Estimates, from a fitted model

Columns: ML-estimated highest phonon frequency [cm-1]; ML-estimated Debye characteristic temperature [kelvins]; ML-estimated temperature of fusion [K]; ML-estimated formation enthalpy [eV/atom]
AuTe2Sn is 147, 150, 822, -0.20
VAg(AsSe3)2 is 337, 170, 808, -0.30
Ca3YN3 is 560, 460, 1770, -1.25
SrMg2Pt is 250, 230, 1211, -0.58
SrGe0.1Si1.9B2O8 is 1232, 630, 1570, -3.07
Rb2SiCl6 is 473, 170, 716, -1.86
DyTcI (space group C2/m) is 255, 160, 1586, -0.75
dipotassium hexafluorostannate (K2SnF6) (space group Fm-3m) is 579, 250, 986, -2.97
NaV(GeS3)2 is 473, 260, 1108, -0.79
Ca10Hg3W3Cl6O19 is 850, 280, 1418, -2.55
KNaO is 314, 370, 1044, -1.36
Rb2MoAuCl9 is 441, 140, 542, -1.29
LiFeCl4 is 399, 230, 620, -1.40
MnAg2C3N4 is 1986, 200, 599, 0.24
Tb3NiAuSe7 is 247, 220, 1391, -1.37
LuCo3C is 583, 390, 1671, -0.32
HPb2O4 is 1503, 240, 1068, -0.98
H4BrClO4 is 3065, 210, 269, -0.32
lithium cesium tungstate (CsLiWO4) is 960, 200, 1064, -2.38
KDy2Br7 is 203, 130, 913, -2.14
Y0.96La0.04Ga12 is 240, 280, 674, -0.22
TiC0.8645O0.0455 is 686, 890, 3088, -1.04
K2NaSbF6 is 505, 270, 820, -2.76
Na2V6PtO17 is 987, 370, 1097, -2.20